# Properties predicted by machine learning for materials that may not exist (not simulated directly)

* P4₂/mnm TaO₂ (100)/P2₁/m HfS₃ (001) stack: ML-r2SCAN+rVV10 (remark: this method failed a lab check) work of separation 0.27 J m-2